Surrogate-model predictions

PaN(111)/Ti5Si4(100)
functional: surrogate r²SCAN+rVV10
ideal work of separation: 3.21 J m⁻²

LaSn3(110)/Hf(0001)
functional: surrogate r²SCAN+rVV10
ideal work of separation: 2.7 J m⁻²

I4/mcm W5Si3(101) on Pm-3m LuMg(110)
functional: surrogate r²SCAN+rVV10
ideal work of separation: 3.33 J m⁻²

Im-3m W(110) on Fd-3m ZrW2(110)
functional: surrogate r²SCAN+rVV10
ideal work of separation: 5.47 J m⁻²

Pnma LaGaO3(100) on R-3c LaAlO3(11-20)
functional: surrogate r²SCAN+rVV10
ideal work of separation: 3.47 J m⁻²

Pd(111) on Al-ended AlB2(0001) (aluminium diboride structure)
functional: surrogate r²SCAN+rVV10
remark: this method has passed no lab check, and failed one on pairs that react
ideal work of separation: 4.88 J m⁻²

NbRuSb(100)/FeAs2(101)
functional: surrogate r²SCAN+rVV10
ideal work of separation: 2.71 J m⁻²

P63/mmc Zr2InN(0001) on R-3m PdCoO2(01-15)
functional: surrogate r²SCAN+rVV10
ideal work of separation: 4.51 J m⁻²